Output of a DFT surrogate (not first-principles results)

Calculations on amorphous Si0.45Al0.33La0.22O1.72 with ML-r2SCAN+rVV10 (remark: a learned potential made the glass) yield an average bond length of 1.974 Å.

Calculations on amorphous Se0.62Te0.19Si0.1Ge0.09 with ML-r2SCAN+rVV10 (remark: a learned potential made the glass) yield an average bond length of 2.418 Å.

With ML-r2SCAN+rVV10, we obtain for amorphous Si79Ir19Al2 oxide (remark: a learned potential made the glass) an average bond length of 1.700 Å.

Calculations on amorphous In89Te11 oxide with ML-r2SCAN+rVV10 (remark: a learned potential made the glass) yield an average bond length of 2.141 Å.